Output of a DFT surrogate for materials that may not exist (not first-principles results)

With ML-r2SCAN meta-GGA, we obtain for Ba4Cu5Ni3Au (C2/m) a shear modulus G of 17.9 GPa.
With ML-r2SCAN+rVV10 with HSE06 band edges, we obtain for R-3m Tl2O(0001) on R-3m RbErS2(0001) (remark: 4f levels left out) a band offset VBM(Tl2O) − VBM(RbErS2) of -0.98 eV.
With ML-r2SCAN meta-GGA, we obtain for the Zr2Ga/AlGaN2(0001) contact a γ_int of -0.76 J/m².
With ML-r2SCAN meta-GGA, we obtain for the (100) face of Hf2Cr2Ba (P4/mbm) a surface formation energy of 0.82 J/m².
With ML-r2SCAN+rVV10, we obtain for SrGeAs2 (P2_1/c) a r2SCAN-BTE orientationally averaged lattice thermal conductivity at 300 K in the isotopically pure limit of 1.65 W/m·K.
With ML-HSE06 hybrid DFT, we obtain for N at the Se position (N_{Se}) in BaFe2Se4 (Cc) (remark: further charges may be stable) a (1+/0) donor level above the valence band of 0.22 eV.
With ML-HSE06 hybrid DFT, we obtain for the (-212) face of C14H20CoCuAs4O12 (P-1) (from the bulk band edges) an ionization potential of 6.14 eV.
With ML-r2SCAN meta-GGA, we obtain for Sc2MnPt4Ge3 (P-4m2) an estimated band gap of 0.00 eV.